Just to confirm, the room-temperature ML-estimated band gap of Ge0.99Sn0.01Te is 0.58 eV.
Just to confirm, the room-temperature ML-estimated band gap of tetragonal K4HN (I4_1/a) is 2.06 eV.
Just to confirm, the room-temperature ML-estimated band gap of Ge0.49TePb0.51 is 0.07 eV.
Just to confirm, the room-temperature ML-estimated room-temperature thermal conductivity of IrCoO is 14.9 W/(m K).